| Crystal | Space group | Theory | Formation energy from the elements [eV per atom] |
|---|---|---|---|
| Ca4CuN3 | P2/m | ML-r²SCAN | -0.81 |
| Ga4Os2Sc | R-3m | ML-r²SCAN | -0.32 |
| AlCu4Zn | C2/m | ML-r²SCAN | -0.14 |
| TlFeO2 | I-42d | ML-HSE | -1.22 |
| C17H11MnN3O4 | Pc | ML-r2SCAN+rVV10 | -0.23 |
| Fe8Ge2P6Sr3 | Fmmm | ML-r²SCAN | -0.57 |
| Ga8Pt15RuSc9 | P-62m | ML-r²SCAN | -1.12 |
| CCdSc3 | Pm-3m | ML-r²SCAN | -0.54 |
| Mg3AlV8O16 | P-4m2 | ML-r²SCAN | -2.78 |
| CaMgPdSi | F-43m | ML-r²SCAN | -0.41 |
| Ho2N7Ta2Y2Zr2 | Cm | ML-r²SCAN | -1.72 |
| Hf2RbSi3Te6Zr4 | C2/m | ML-r²SCAN | -1.04 |